Surrogate-model predictions

We ran ML-predicted r2SCAN+rVV10 on a film of fcc copper (111) on tetragonal barium orthostannate (001) (remark: this method failed a lab check: work of separation) and found that its interfacial work of separation is 0.67 J m⁻².
We ran ML-predicted r2SCAN+rVV10 on a film of orthorhombic lanthanum gallate (001) on orthorhombic bismuth metasilicate (110) and found that its interfacial work of separation is 1.37 J m⁻².
We ran ML-predicted r2SCAN+rVV10 on a film of rhombohedral aluminum fluoride (01-12) on silica (100) (P4_12_12) and found that its interfacial work of separation is 1.93 J m⁻².
We ran ML-predicted r2SCAN+rVV10 on a film of tetragonal TaMoN (001) on hexagonal NbAu2 (10-10) and found that its interfacial work of separation is 2.79 J m⁻².
We ran ML-predicted r2SCAN+rVV10 on a film of cubic ZrRh3 (111) on α-B6O (0001) (remark: this method failed a lab check: work of separation) and found that its interfacial work of separation is 4.73 J m⁻².
We ran ML-predicted r2SCAN+rVV10 on a film of orthorhombic BaPdS2 (110) on rutile cobalt(II) fluoride (101) and found that its interfacial work of separation is 0.62 J m⁻².
When a film of hexagonal chromium aluminum carbide (0001) on orthorhombic strontium carbonate (100) is calculated with ML-predicted r2SCAN+rVV10 (remark: this method failed a lab check: work of separation), the interfacial work of separation is 1.26 J m⁻².
When a film of MoSi2-type TaNi2 (110) on cubic SrPd2 (100) is calculated with ML-predicted r2SCAN+rVV10, the interfacial work of separation is 2.95 J m⁻².
When Cmcm Fe3Al2Si4(010) on Fm-3m YH2(110) is calculated with ML-predicted r2SCAN+rVV10, the interfacial work of separation is 2.54 J m⁻².
We ran ML-predicted r2SCAN+rVV10 on a film of orthorhombic Nb2B3 (010) on β-W (100) and found that its interfacial work of separation is 5.02 J m⁻².
We ran ML-predicted r2SCAN+rVV10 on Cmcm FeAl6(111) on Fd-3m LiGa(100) and found that its interfacial work of separation is 1.6 J m⁻².
When molybdenum (110) on a Si-terminated pentamolybdenum trisilicide (110) substrate is calculated with ML-predicted r2SCAN+rVV10 (remark: this method has passed no lab check, and failed one on pairs that react), the interfacial work of separation is 4.17 J m⁻².
We ran ML-predicted r2SCAN+rVV10 on a film of tetragonal VNi3 (101) on α-GaGeTe (0001) (remark: this method failed a lab check: work of separation) and found that its interfacial work of separation is 1.75 J m⁻².
We ran ML-predicted r2SCAN+rVV10 on a film of tetragonal trinickel phosphide (110) on titanium dioxide (100) (P4_2/mnm) (remark: this method failed a lab check: work of separation) and found that its interfacial work of separation is 0.81 J m⁻².
We ran ML-predicted r2SCAN+rVV10 on a film of tetragonal barium peroxide (001) on monoclinic bismuth vanadate (010) and found that its interfacial work of separation is 0.74 J m⁻².
When Pd(111) on Y2SiO5(−111) (X2 oxyorthosilicate structure) is calculated with ML-predicted r2SCAN+rVV10 (remark: this method failed a lab check: a work of adhesion's change between two substrates), the interfacial work of separation is 1.2 J m⁻².
We ran ML-predicted r2SCAN+rVV10 on a film of rhombohedral nickel subsulfide (01-12) on tetragonal Ti5Se4 (110) and found that its interfacial work of separation is 1.35 J m⁻².
We ran ML-predicted r2SCAN+rVV10 on a film of cubic tetrairon nitride (111) on hexagonal ruthenium (10-10) and found that its interfacial work of separation is 5.17 J m⁻².
When a film of rock-salt neodymium monotelluride (100) on cubic titanium nickel tin (110) is calculated with ML-predicted r2SCAN+rVV10 (remark: this method failed a lab check: work of separation), the interfacial work of separation is 1.69 J m⁻².
We ran ML-predicted r2SCAN+rVV10 on a film of cubic LaPt2 (111) on cubic zirconia (111) (remark: this method failed a lab check: work of separation) and found that its interfacial work of separation is 1.67 J m⁻².
We ran ML-predicted r2SCAN+rVV10 on a film of rock-salt neodymium monosulfide (100) on tetragonal tin (100) and found that its interfacial work of separation is 1.17 J m⁻².
We ran ML-predicted r2SCAN+rVV10 on Pm-3n Mo3Ga(100) on P42/mnm NiF2(100) (remark: this method failed a lab check: work of separation) and found that its interfacial work of separation is 1.04 J m⁻².
We ran ML-predicted r2SCAN+rVV10 on a film of rhombohedral nickel subsulfide (10-11) on tetragonal cadmium tin phosphide (110) (remark: this method failed a lab check: work of separation) and found that its interfacial work of separation is 1.09 J m⁻².
We ran ML-predicted r2SCAN+rVV10 on Pm-3m NbIr3(100) on Fm-3m LiCl(100) (remark: this method failed a lab check: work of separation) and found that its interfacial work of separation is 0.79 J m⁻².